Na2CdSiSe2S2 (Fmm2); ML-r2SCAN; effective mass of electrons: 0.28 mₑ
BaSr2O3 (P-3m1); ML-r2SCAN; bulk modulus: 86 GPa
film of Y2Ge2O7(100) on Ga2AsP(100) [zincblende (110)]; ML-r²SCAN+rVV10 (remark: this method failed a lab check); ideal work of separation (W_sep): 1.01 J m⁻²
C12H10PbO3N2 (P-1); ML-HSE06; predicted VBM–CBM gap: 3.60 eV
PoZn3InS5 (I-4), Zn_Po, under the most favorable growth conditions for the defect; ML-r²SCAN with HSE06 band edges (remark: further charges may be stable); formation energy for E_F in the middle of the band gap: 1.05 eV
yttrium monochloride (P6_3/mmc); ML-r²SCAN+rVV10; ΔH_f: -1.79 eV atom⁻¹
Sc2Te3 (Fddd), V on Sc's site, in the growth that favours it most; ML-r²SCAN+rVV10 with HSE06 band edges (remark: further charges may be stable); formation energy for E_F in the middle of the band gap: 0.35 eV
VSb12Ga3 (P6_3/mmc); ML-r2SCAN; ΔH_f: 0.02 eV atom⁻¹
bilayer PtISe; ML-r²SCAN+rVV10 (remark: this method failed a lab check); work of adhesion (W_ad): 0.343 J m⁻²
(31-1) Ge2AsTe6 surface (C2/c); ML-r²SCAN+rVV10; γ_surf: 0.29 J m⁻²
Ba4As2Se (Pbam); ML-r2SCAN (remark: without LO-TO splitting); maximum zone-center phonon frequency (no LO-TO splitting): 159 1/cm
Cs2Rb4Li3H3Cl18 (P-1); ML-r²SCAN+rVV10; predicted VBM–CBM gap: 2.86 eV
Li2AlF5 (Cmcm), (112) surface, from the bulk band edges; ML-HSE06; ionisation energy: 10.67 eV
Zn5In2O8 (I-4m2); ML-r2SCAN; effective mass of electrons: 0.198 mₑ
IrAsSe (P213), Ir vacancy; ML-HSE06 (remark: further charges may be stable); charge-state transition level (0/-) referenced to the VBM: 1.12 eV
silver (P6_3/mmc), Cr as a dilute alloying solute; ML-r2SCAN; solution enthalpy referenced to the pure solute element: 0.75 eV
Sr4Ni3Sn4 (R3); ML-r2SCAN; predicted VBM–CBM gap: 0.00 eV
Ir2Mo3O12 (Ia-3d); ML-r²SCAN+U and HSE06; ε_∞: 4.50
Al4Ga2SiGeO13 (P-1); ML-r2SCAN; isotope-pure κ_ph at T = 300 K, averaged over directions (BTE, r2SCAN): 20.3 W/mK
a-Se-P-Te (34 at.% P and 18 at.% Te, balance Se); ML-r²SCAN+rVV10 (remark: a learned potential made the glass); Young's modulus: 16.0 GPa
Y2Au on a ZnO(0001) substrate; ML-r2SCAN; γ_int: -5.98 J m⁻²
(100) GeMo2N4 surface (Amm2); ML-r2SCAN; γ_surf: 1.19 J m⁻²
SrPdSn3 (I4mm); ML-r2SCAN; electrical resistivity at 300 K: 23.0 μΩ-cm
amorphous aluminum silicon tin titanium oxide (Al0.59Si0.25Sn0.11Ti0.05O1.705); an ML model of a learned potential; ρ_mass: 3.02 g/cm3